Surrogate-model predictions

Crystal  Space group  System  Method  Remark  Result
baddeleyite-type hafnium oxide  -  As dopant on an O site complexed with a H interstitial defect (As$_{\mathrm{O}}$–H$_{\mathrm{i}}$)  surrogate HSE06  shallow levels aren't counted  transition level above valence band (+6/+4) 1.43 eV
zinc-blende SiGe  F-43m  Be on Ge's site next to a vacancy of Ge, an ordered alloy  estimated HSE06  -  binding energy (positive if they attract) (Fermi level at the conduction band's bottom) -0.47 eV
wurtzite gallium nitride  No. 186  Ag dopant on a Ga site complexed with an Al dopant on a Ga site (Ag$_{\mathrm{Ga}}$–Al$_{\mathrm{Ga}}$)  ML-HSE06  -  binding energy (positive if they attract) (Fermi level at the conduction band's bottom) 0.06 eV
theta-alumina  -  C dopant on an O site complexed with a Ca dopant on an Al site (C$_{\mathrm{O}}$–Ca$_{\mathrm{Al}}$)  ML-predicted HSE06  shallow levels aren't counted  transition level above valence band (0/-1) 3.37 eV
wurtzite AlN  P63mc  S on N's site next to interstitial vanadium (V, which isn't a vacancy)  surrogate HSE06  -  binding energy (positive if they attract) (S_N(0) + vanadium_i(0) → S_N–vanadium_i(0)) 1.06 eV
monoclinic ZrO2  P21/c  Ga on Zr's site next to a vacancy of Zr  estimated HSE06  -  binding energy (positive if they attract) (Ga_Zr(-1) + v_Zr(-2) → Ga_Zr–v_Zr(-3)) 0.52 eV
orthorhombic yttrium fluoride  -  V$_{\mathrm{F}}$-mediated O$_{\mathrm{F}}$ diffusion, 2- charge state  surrogate r²SCAN  -  migration barrier 1.5 eV
4H-SiC  P63mc  F on C's site next to Mg on Si's site  ML-HSE06  -  binding energy (positive if they attract) (Fermi level at the conduction band's bottom) 2.44 eV
TiO2  P42/mnm  Lu migration by the vacancy mechanism, rutile, on Ti's site, paired with a vacancy of Ti, charge -5  ML-r²SCAN  -  migration barrier 2.16 eV
HZO  No. 7  K dopant on a Hf site complexed with a Si dopant on a Hf site (K$_{\mathrm{Hf}}$–Si$_{\mathrm{Hf}}$), alloy in an ordered configuration  ML-HSE06  -  binding energy (positive if they attract) (K_Hf(-1) + Si_Hf(0) → K_Hf–Si_Hf(-1)) 1.77 eV
MgO  Fm-3m  Nb migration by the vacancy mechanism, rock-salt, on Mg's site, paired with a vacancy of Mg, charge +1  ML-r²SCAN  -  migration barrier 3.54 eV
wurtzite zinc oxide  No. 186  Nb dopant on a Zn site complexed with a Li interstitial defect (Nb$_{\mathrm{Zn}}$–Li$_{\mathrm{i}}$)  ML-predicted HSE06  shallow levels aren't counted  transition level above valence band (+4/+3) 1.14 eV
CuAu-I ordered GaInAs$_{2}$  No. 115  Li dopant on an In site complexed with a F interstitial defect (Li$_{\mathrm{In}}$–F$_{\mathrm{i}}$), alloy in an ordered configuration  ML-predicted HSE06  -  binding energy (positive if they attract) (Li_In(0) + F_i(+1) → Li_In–F_i(+1)) 1.16 eV
diamond cubic Si  Fd-3m  Zn on Si's site next to interstitial Fe  ML-predicted HSE06  -  binding energy (positive if they attract) (Zn_Si(-2) + Fe_i(+1) → Zn_Si–Fe_i(-1)) 1.3 eV
diamond-cubic germanium  -  V$_{\mathrm{Ge}}$-mediated W$_{\mathrm{Ge}}$ diffusion, 1+ charge state  ML-predicted HSE06  -  migration barrier 1.74 eV
molybdenite (molybdenum disulfide)  No. 194  Mg dopant on a Mo site complexed with a Sb dopant on a Mo site (Mg$_{\mathrm{Mo}}$–Sb$_{\mathrm{Mo}}$)  ML-estimated HSE06  -  binding energy (positive if they attract) (Mg_Mo(-3) + Sb_Mo(-1) → Mg_Mo–Sb_Mo(-4)) -1.02 eV
fluorite-type calcium fluoride  -  interstitial Sb (Sb$_{\mathrm{i}}$) diffusion, 3+ charge state  ML-r²SCAN  -  migration barrier 2.1 eV
hexagonal lanthanum oxide  -  V$_{\mathrm{La}}$-mediated Na$_{\mathrm{La}}$ diffusion, 5- charge state  ML-estimated HSE06  -  migration barrier 1.56 eV
2H-tungsten diselenide  -  Ca dopant on a W site complexed with a P dopant on a W site (Ca$_{\mathrm{W}}$–P$_{\mathrm{W}}$)  estimated HSE06  shallow levels aren't counted  transition level above valence band (+1/0) 0.1 eV
cubic cadmium telluride  -  Cl dopant on a Te site complexed with a Mn interstitial defect (Cl$_{\mathrm{Te}}$–Mn$_{\mathrm{i}}$)  estimated HSE06  -  binding energy (positive if they attract) (Fermi level at the valence band's top) -0.45 eV
ZrSiO4  I41/amd  Ag on Zr's site next to Ga on Si's site  ML-predicted HSE06  -  binding energy (positive if they attract) (Fermi level at the valence band's top) 0.38 eV
hafnon (hafnium silicate)  -  B dopant on a Hf site complexed with a Mn dopant on a Si site (B$_{\mathrm{Hf}}$–Mn$_{\mathrm{Si}}$)  ML-estimated HSE06  -  binding energy (positive if they attract) (B_Hf(0) + Mn_Si(+2) → B_Hf–Mn_Si(+2)) 1.64 eV
3C-gallium phosphide  -  La dopant on a Ga site complexed with a Co interstitial defect (La$_{\mathrm{Ga}}$–Co$_{\mathrm{i}}$)  estimated HSE06  -  binding energy (positive if they attract) (La_Ga(0) + Co_i(-1) → La_Ga–Co_i(-1)) 0.23 eV
α-quartz silica  -  Cu dopant on a Si site complexed with a Nb dopant on a Si site (Cu$_{\mathrm{Si}}$–Nb$_{\mathrm{Si}}$)  ML-predicted HSE06  -  binding energy (positive if they attract) (Fermi level at the valence band's top) 0.46 eV